Compound & Space group & Case & Theory & Remark & Result \\
\hline
FeRh$_{2}$O$_{4}$ & I4$_{1}$/amd, tetragonal & - & ML-r²SCAN+U & without LO-TO splitting & highest optical phonon frequency at Γ 618 cm⁻¹ \\
CuAu(101) on zircon-structured YVO$_{4}$(110) & - & - & ML-r²SCAN+rVV10 with HSE06 band edges & - & n-SBH 0.4 eV \\
AlP(001) with an Au$_{5}$Sn overlayer & - & - & ML-r²SCAN with HSE06 band edges & this method failed a lab check & n-SBH 0.9 eV \\
TaW$_{4}$ & R-3m, rhombohedral & - & ML-r2SCAN & - & formation energy -0.1 eV/atom \\
Na$_{3}$Ba$_{3}$AlP$_{4}$ & P6$_{3}$mc, hexagonal & - & ML-r2SCAN & - & high-frequency dielectric constant 6.7 \\
NbN(100)/monolayer WSSe (Se side down) junction & - & - & ML-r²SCAN+rVV10 with HSE06 band edges & this method failed a lab check & n-SBH 0.3 eV \\
TaBO$_{4}$(110) (I4$_{1}$/amd) deposited on YSi$_{2}$(001) (I4$_{1}$/amd) & - & - & ML-r²SCAN+rVV10 & this method failed a lab check & work of separation 1.0 J/m^2 \\
Ba$_{2}$Ni(BO$_{3}$)$_{2}$ & R-3m, rhombohedral & at 300 K & ML-r2SCAN & - & κ$_{lat}$ without phonon-isotope scattering 2.8 W/m·K \\
cubic antiperovskite Sr$_{3}$AsN & - & - & ML-r2SCAN & - & electronic dielectric permittivity ε$_{el}$ (r2SCAN meta-GGA) 7.7 \\
amorphous B$_{0.5}$Ti$_{0.5}$O$_{1.07}$N$_{0.46}$/3C-SiC interface & - & - & ML-r²SCAN with hybrid band edges & a learned potential made the glass; this method failed a lab check & conduction band offset (CBO, barrier for electrons) 1.2 eV \\
Cs$_{2}$IrInBi$_{2}$ & I4mm, tetragonal & - & ML-r²SCAN+rVV10 & - & shear modulus 9 GPa \\
Sr2MgSO6 & P321 & Mg vacancy & ML-HSE06 & further charges may be stable & (0/+) charge transition level above the VBM 0.5 eV \\
Mg$_{3}$Ga$_{4}$O$_{9}$ & C2/m, monoclinic & - & ML-r²SCAN0 & - & high-frequency dielectric constant 3.2 \\
La$_{8}$O$_{8}$Te$_{3}$Se(100) surface & P4/mmm, tetragonal & - & ML-r2SCAN & - & surface energy per unit area 0.8 J/m^2 \\
Mn & Pm-3n, cubic & dilute limit of Sn doping & ML-r2SCAN & - & solution energy relative to the elemental solute 0.0 eV \\
NpSc$_{3}$Ga$_{4}$PtRh$_{3}$ & P-3m1, trigonal & - & ML-r2SCAN & - & estimated band gap E$_{g}$ 0.0 eV \\
CsCd$_{2}$F$_{5}$·2H$_{2}$O(010) surface & Immm, orthorhombic & - & ML-r²SCAN+rVV10 & - & surface energy per unit area 0.4 J/m^2 \\
La$_{2}$CuAu$_{3}$(001) surface & Fmmm, orthorhombic & - & ML-r2SCAN & - & vacuum work function 3.6 eV \\
SiTeSe glass (atomic ratio Si:Te:Se = 3:24:73) & - & - & ML-r²SCAN+D3 & a learned potential made the glass & formation energy per atom 0.0 eV/atom \\
CaBi2 on Si(111), with segregated Hf & - & - & ML-r²SCAN with HSE06 band edges & this method failed a lab check & n-SBH 0.4 eV \\
NaLi7Cd4Se4S4 & P2/m & - & ML-r2SCAN & - & static ε$_{r}$ 11 \\
interface of PbTiO$_{3}$ with BaZrO$_{3}$ on La$_{0.5}$Y$_{0.5}$ScO$_{3}$(001) & - & - & an ML model of a dielectric-dependent hybrid with spin–orbit coupling & this method failed a lab check & band offset VBM(PbTiO$_{3}$) − VBM(BaZrO$_{3}$) 1.4 eV \\
a-SiO$_{2}$/(Ga,Tl)O$_{x}$/a-HfO$_{2}$ (Ga:Tl = 50:50 in the interlayer) & - & - & ML-r2SCAN & a learned potential made the glass; this method failed a lab check; the HfO2 is largely crystalline & gate threshold voltage shift -0.75 V \\
ordered In$_{0.5}$Ga$_{0.5}$P$_{0.5}$As$_{0.5}$(11-20) surface & P3m1, trigonal & - & ML-r²SCAN+rVV10 & - & E$_{vac}$ − E$_{VBM}$ 5.2 eV \\